These calculated values have been blurred a little, so none is exact

approximate r2SCAN predicts that P migration by the interstitial mechanism in SiO2 (P3221) (α-quartz, charge +1) (remark: The lowest form's or the saddle's largest moves, in the smaller cell and then in HSE06, add up to over 0.8 Å, so HSE06's value is less sure) has a rate-limiting migration barrier (along [0 0 1]) of 0.81 eV.
approximate r2SCAN predicts that diffusing Cr interstitials in the +3 charge state in GeO2 (α-quartz, unpaired electrons: 3) has a rate-limiting migration barrier (along [0 0 1]) of 0.38 eV.
approximate r2SCAN predicts that mobile interstitial K, q = +1 in Si (Fd-3m) (diamond-cubic) has a migration barrier (in all three dimensions) of 1.34 eV.
approximate r2SCAN predicts that Zr(i) [0] in diamond (remark: r2SCAN's barrier changed by +0.37 eV from the smaller supercell to the larger, so it may not be converged in the cell's size) has a migration energy (in all three dimensions) of 3.08 eV.
approximate r2SCAN gives Ru in interstitial configuration in the +2 charge state in In2O3 (Ia-3) (bixbyite) (remark: At the highest saddle the closed shell isn't the lowest electronic state; If the spin changes on the way, to 2 unpaired electrons, the barrier in r2SCAN could be as low as 2.16 eV) a long-range migration barrier (in all three dimensions) of 2.6 eV.
approximate HSE06 gives Ta(Zr) diffusing via V(Zr) in charge state -3 in monoclinic ZrO2 an energy barrier for diffusion (excluding formation) (along [0 0 1]) of 3.78 eV.
approximate HSE06 predicts that Ga hopping via vacancies in TiO2 (P42/mnm) (rutile, on Ti's site, paired with a vacancy of Ti, charge -5) (remark: The guest and the vacancy have formal charges of one sign, so they may repel, and be kept together only by the definition) has a diffusion barrier (within the (0 0 1) plane) of 1.39 eV.
approximate r2SCAN predicts that the +3 state of La interstitial in SiGe, ordered as zinc blende (the real alloy is random) (remark: In r2SCAN, at the highest saddle, a mostly empty level lies below the host's valence edge, so the defect may not quite hold this charge there; At the highest saddle the closed shell isn't the lowest electronic state) has a migration barrier (in all three dimensions) of 1.56 eV.
approximate r2SCAN predicts that C atom at an interstitial site in ZrN (rock-salt) has a rate-limiting migration barrier (in all three dimensions) of 2.29 eV.
approximate r2SCAN predicts that substitutional Ag on the Ti sublattice diffusing with a Ti vacancy in TiSi2 (Fddd) (C54) has an activation energy for migration (along [0 1 1]) of 4.28 eV.
approximate HSE06 predicts that diffusing Ru interstitials in the +1 charge state in LaAlO3 (R-3c) (rhombohedral, unpaired electrons: 1) has an energy barrier for diffusion (excluding formation) (in all three dimensions) of 2.42 eV.
approximate r2SCAN gives Br interstitial with charge -1 in wurtzite GaN an energy barrier for diffusion (excluding formation) (in all three dimensions) of 1.67 eV.
approximate r2SCAN predicts that Zr in interstitial configuration with charge +2 in litharge-type SnO (remark: In r2SCAN a form with the displaced host atom further from the guest, or the host further rearranged, lies up to 0.6 eV below the lowest compact form; The lowest form's or the saddle's largest moves, in the smaller cell and then in HSE06, add up to over 0.8 Å, so HSE06's value is less sure) has an activation energy for migration (within the (0 0 1) plane) of 1.67 eV.